Estimates for ideal, clean interfaces

With estimated r²SCAN+rVV10, we obtain for P42/mnm ZnSb2O6(100) on F-43m ScPtSb(110) an interface separation energy of 2.74 J m-2.